Surrogate-model predictions for possibly hypothetical materials (not calculations)

According to ML-DFT (r2SCAN), Au8Ir3NaO13 [P-42m] has a phonon free energy Fph(50 K) of 56.8 meV per atom. At the ML-r2SCAN+rVV10 level, C2Ge2Ti3 [P21/m] shows a phonon free energy Fph(50 K) of 62.2 meV per atom. At the ML-r2SCAN+rVV10 level, Cs2Pt3Se4 [Fmmm] shows a phonon free energy Fph(50 K) of 21.2 meV per atom. According to ML-DFT (r2SCAN), BiMoO4 [P21] has a phonon free energy Fph(50 K) of 61.2 meV per atom. At the ML-r2SCAN+U level, cubic CrO6SbSr2 shows a phonon free energy Fph(50 K) of 62.1 meV per atom. At the ML-DFT (r2SCAN) level, HfO40S8Sn7 [P-1] shows a phonon free energy Fph(50 K) of 90.9 meV per atom. According to ML-DFT (r2SCAN), Au2Ba5O8 [I4/mmm] has a phonon free energy Fph(50 K) of 44.0 meV per atom. At the ML-DFT (r2SCAN) level, Er2SiO4Te [Pbcm] shows a phonon free energy Fph(50 K) of 66.0 meV per atom. According to ML-r2SCAN+rVV10, Hf3Mo2O24W4 [P-1] has a phonon free energy Fph(50 K) of 72.0 meV per atom. According to ML-DFT (r2SCAN), BaY2S2F10 [R-3m] has a phonon free energy Fph(50 K) of 46.8 meV per atom. According to ML-DFT (r2SCAN), AlLa3P2Ru4 [P4/mmm] has a phonon free energy Fph(50 K) of 31.9 meV per atom. According to ML-r2SCAN+rVV10, AsGaS4 [C2/m] has a phonon free energy Fph(50 K) of 40.5 meV per atom. At the ML-DFT (r2SCAN) level, AgIn3Sr4 [P4/mmm] shows a phonon free energy Fph(50 K) of 13.8 meV per atom. At the ML-DFT (r2SCAN) level, Al2V [I41/amd] shows a phonon free energy Fph(50 K) of 50.0 meV per atom. At the ML-DFT (r2SCAN) level, Bi7O10ScSe3 [P-1] shows a phonon free energy Fph(50 K) of 43.3 meV per atom. At the ML-DFT (r2SCAN) level, CuGe2O7Sr2 [P-421m] shows a phonon free energy Fph(50 K) of 61.8 meV per atom. According to ML-r2SCAN+rVV10, Cs2Cd2Te3 [Cm] has a phonon free energy Fph(50 K) of 11.8 meV per atom. According to ML-DFT (r2SCAN), BaMoO6Pt [P312] has a phonon free energy Fph(50 K) of 65.0 meV per atom. According to ML-r2SCAN+rVV10, KRb2S4V [Fddd] has a phonon free energy Fph(50 K) of 31.9 meV per atom. At the ML-r2SCAN+U level, MnMoO4 [I41md] shows a phonon free energy Fph(50 K) of 68.3 meV per atom. According to ML-DFT (r2SCAN), Sr3U3Nb4O22 [Cm] has a phonon free energy Fph(50 K) of 62.2 meV per atom. At the ML-DFT (r2SCAN) level, Be4N6NbV [P1] shows a phonon free energy Fph(50 K) of 99.0 meV per atom. According to ML-r2SCAN+rVV10, ordered Mg0.5Zn0.125Hg0.375Se [Cmc21] has a phonon free energy Fph(50 K) of 26.6 meV per atom. At the ML-DFT (r2SCAN) level, CaGe8O20Sr2 [R-3] shows a phonon free energy Fph(50 K) of 74.8 meV per atom.